Rough figures, taken from calculations and perturbed at random.

In the approximate r²SCAN description of Bi_Ge or Bi_Si at the Ge/Si0.25Ge0.75(001) heterointerface (0.79×10¹⁴ cm⁻²) (remark: the alloy is an ordered stand-in), the segregation energy from bulk Ge is 0.0 eV.
In approximate HSE, the (0/+) charge transition level above the VBM associated with the carbon–fluorine complex (CSi–FC) in 4H-SiC is 2.57 eV.
[approximate HSE] The pairing energy (positive if bound) for neutral defects for the sulfur–tellurium complex (SAs–TeAs) in ZB GaAs (remark: the host may rearrange around S_As–Te_As(0)) is -0.39 eV.
The table lists the approximate r²SCAN+rVV10 with HSE06 band edges valence-band offset (InGaO3 minus Ag2MoO4) for P63/mmc InGaO3(0001) on Fd-3m Ag2MoO4(111) as about -1.56 eV.
Question: For C substituting for As or P at the In0.5Al0.5As/InP(001) interface (0.72×10¹⁴ cm⁻²), what is the bulk-to-interface segregation energy ΔE_seg (In0.5Al0.5As bulk reference) in approximate r²SCAN? Answer: about 0.22 eV.
